film of HoRh(100) (Pm3̄m) on LaVO₄(001) (P2₁/c), lattice match 3 | ML-r2SCAN+rVV10 (remark: this method failed a lab check) | work of separation 2.0 J/m²
film of Si₃Ge(110) (P4̄m2) [diamond structure (100)] on YInO₃(101̄0) (P6₃cm) | ML-r2SCAN+rVV10 (remark: this method failed a lab check) | work of separation 2.1 J/m²
film of ZrB₂(0001) (P6/mmm) on MgGeO₃(110) (C2/c) | ML-r2SCAN+rVV10 (remark: this method failed a lab check) | work of separation 2.7 J/m²
film of Sc₂C(0001) (P3̄m1) on TiB₂(0001) (P6/mmm) | ML-r2SCAN+rVV10 (remark: this method failed a lab check) | work of separation 5.6 J/m²
film of NbRh₃(100) (Pm3̄m) on SrO(100) (Fm3̄m) | ML-r2SCAN+rVV10 (remark: this method failed a lab check) | work of separation 1.3 J/m²
I41/amd Sn(100) on P63/mmc CrSb(10-10) | ML-r2SCAN+rVV10 (remark: this method failed a lab check) | work of separation 1.2 J/m²
film of MoB(001) (I4₁/amd) on NbSb₂(001) (C2/m) | ML-r2SCAN+rVV10 (remark: this method failed a lab check) | work of separation 3.2 J/m²
film of ZnSiN₂(120) (Pna2₁) on Bi₂TeO₆(010) (Cmce) | ML-r2SCAN+rVV10 (remark: this method failed a lab check) | work of separation 3.0 J/m²
film of MoS₂(0001) (R3m) on HfSiS(001) (P4/nmm) | ML-r2SCAN+rVV10 (remark: this method failed a lab check) | work of separation 0.3 J/m²
film of Ta₂Te₃(201̄) (C2/m) on MoS₂(0001) (P6₃/mmc) | ML-r2SCAN+rVV10 (remark: this method failed a lab check) | work of separation 0.3 J/m²
film of HfB₂(101̄1) (P6/mmm) on YOF(0001) (R3̄m) | ML-r2SCAN+rVV10 (remark: this method failed a lab check) | work of separation 0.7 J/m²
film of VRh₃(100) (Pm3̄m) on InGaAs₂(100) (P4̄m2) [zincblende (110)] | ML-r2SCAN+rVV10 (remark: this method failed a lab check) | work of separation 3.1 J/m²
film of BaMoO₃(111) (Pm3̄m) on PtP₂(100) (Pa3̄) | ML-r2SCAN+rVV10 (remark: this method failed a lab check) | work of separation 2.9 J/m²
film of AlInN₂(110) (Pmc2₁) [wurtzite (10-10)] on CsCuO(100) (Cmcm) | ML-r2SCAN+rVV10 (remark: this method failed a lab check) | work of separation 1.1 J/m²
F-43m GaAs(110) on R-3c GaF3(10-14) | ML-r2SCAN+rVV10 (remark: this method failed a lab check) | work of separation 0.9 J/m²
film of GeSb₂Te₄(0001) (R3̄m) on BaSe(100) (Fm3̄m) | ML-r2SCAN+rVV10 (remark: this method failed a lab check) | work of separation 0.3 J/m²